Note: every value here is a machine-learned estimate of the named method's result; none was calculated or measured. Some random noise has been added.

With ML-predicted r2SCAN, the bulk-to-interface segregation energy for a single Co interstitial at the Ge(111) face beneath a layer of NbNi3 (remark: an idealized interface) is -1.7 eV.
For reference, the ML-predicted r2SCAN bulk-to-interface transfer energy (dopant energy at the best interface site minus that in the semiconductor) for B substituting for Si at an interface site in the Lu/Si(110) stack (remark: an idealized interface) is -0.8 eV.
The ML-predicted r2SCAN functional places the segregation energy (final minus initial energy as the dopant leaves the semiconductor interior for the best interface site) for an extra Ag atom between lattice sites located at the SiGe(110)/PtSi boundary (remark: an idealized interface) at -2.24 eV.
Our ML-predicted r2SCAN estimate of the segregation energy (energy change on moving the dopant from inside the semiconductor to its most stable interface site) for V5Si3 on SiGe(110) with the N_i defect at the interface (remark: an idealized interface) is about -1.7 eV.
ML-predicted r2SCAN puts the interface segregation energy (lowest-energy interface site minus semiconductor bulk site) for a single Mg atom replacing Ge at an interface site in the Ta5Si3 (relaxed from COD 1528331)/Ge(001) stack (remark: an idealized interface) at -2.2 eV.
The value we adopt for the ML-predicted r2SCAN interfacial dopant segregation energy of the O interstitial at an interface site in the La/Si(111) stack (remark: an idealized interface) is -1.87 eV.
Evaluating the interfacial segregation energy for a single Zn interstitial at the plane of contact between Rh2P and SiGe(110) (remark: an idealized interface) with ML-predicted r2SCAN gives -2.3 eV.
Note that the ML-predicted r2SCAN best-site segregation energy (interface minus semiconductor interior) for interstitial Zr at the boundary between Si(001) and a film of amorphous ErLaO3 (remark: an idealized interface; a learned potential made the glass) is about -5.25 eV.
The predicted segregation energy (energy change on moving the dopant from inside the semiconductor to its most stable interface site) for one Ta atom in an interstitial position where amorphous Sc0.9Al0.1O1.5 meets Si(001) (remark: an idealized interface; a learned potential made the glass), using ML-predicted r2SCAN, is -0.24 eV.
The ML-predicted r2SCAN prediction for the energy of segregation (dopant at the optimal interface site minus dopant in the semiconductor) of Sn substituting for Si at the interface that Si(110) forms with HfZn2 (remark: an idealized interface) is about -0.4 eV.
The ML-predicted r2SCAN number for the bulk-to-interface segregation energy of an interface between NbGe2 and SiGe(110) containing a substitutional C atom (remark: an idealized interface) is -0.71 eV.
The bulk-to-interface transfer energy (dopant energy at the best interface site minus that in the semiconductor) for In occupying one Si site sitting between the Li film and the Si(111) surface (remark: an idealized interface), according to ML-predicted r2SCAN, is -1.7 eV.
For a system consisting of the Pd interstitial at an interface site in the amorphous HfO2/Si3Ge(001) stack (remark: an idealized interface; a learned potential made the glass), the ML-predicted r2SCAN segregation energy per dopant atom is about -0.7 eV.
With the ML-predicted r2SCAN functional, the segregation energy (minimum dopant energy over interface sites minus its energy within the semiconductor) for the Ca/Si(001) interface with vanadium at an interstitial site (remark: an idealized interface) works out to about -1.5 eV.
Property: dopant segregation energy (positive if the dopant prefers the semiconductor interior to every interface site); system: the NiB (relaxed from COD 9008947)/Ge(110) interface with one Zr atom in an interstitial position (remark: an idealized interface); ML-predicted r2SCAN value: about -3.16 eV.
